| compound | space group | case | functional | ionization energy [eV] |
|---|---|---|---|---|
| KLiO | Pmm2 | (134) surface, from the bulk band edges | ML-HSE | 3.40 |
| Sr2OIF | Cmme | (001) surface, from the bulk band edges | ML-HSE | 6.42 |
| rhombohedral PaGdO4(01-18) surface | R-3m, rhombohedral | from the bulk band edges | ML-r²SCAN | 6.27 |
| orthorhombic PbSnCa2Sr2(100) surface | Pnma, orthorhombic | from the bulk band edges | ML-r²SCAN | 2.28 |
| triclinic CaY2O(OH)6·2H2O(001) surface | P-1, triclinic | from the bulk band edges | ML-r²SCAN+rVV10 | 5.46 |
| rhombohedral Ga2MgSe4(0001) surface | R-3m, rhombohedral | from the bulk band edges | ML-HSE | 5.41 |
| monoclinic GaAsO3(010) surface | P21/c, monoclinic | from the bulk band edges | ML-r²SCAN+U | 6.63 |
| tetragonal CuNa2KO2(110) surface | I4mm, tetragonal | from the bulk band edges | ML-r²SCAN | 1.98 |